Surrogate-model predictions

Compound; Space group; System; Theory; Remark; Result
monoclinic HfO2; -; first-neighbour pair formed by substitutional Cd on the Hf site and substitutional N on the O site; ML-HSE06; shallow levels aren't counted; transition level above valence band (+1/0) 2.13 eV
Al2O3; C2/m; migration of interstitial Co, θ-phase, charge +2; ML-r2SCAN; -; migration barrier 0.54 eV
β-Si3N4; P63/m; complex of lithium replacing a silicon atom and silicon substituting for nitrogen; ML-predicted HSE06; -; complex binding energy, Li_Si(-3) + Si_N(-1) → Li_Si–Si_N(-4) -0.65 eV
AlN; P63mc; Mo(Al) diffusing via V(Al) carrying total charge 0, wurtzite; ML-estimated r2SCAN; -; long-range migration barrier 3.23 eV
SiC; F-43m; Sn_C–V_C complex in the -2 charge state, 3C; ML-predicted HSE06; -; migration enthalpy 5.68 eV
hexagonal La2O3; P-3m1; C occupying one La site and F occupying one O site side by side; ML-HSE06; shallow levels aren't counted; E_C − ε(+3/+2) 4.78 eV
wurtzite ZnO; -; N-on-O substitution and an interstitial K atom side by side; ML-HSE06; -; defect-pair binding energy for N_O(0) + K_i(+1) → N_O–K_i(+1) 0.14 eV
HfZrO4; Pc; Ge_Hf substitutional defect next to one P atom in place of a host Zr atom, an ordered alloy; ML-predicted HSE06; -; neutral-state association energy 0.74 eV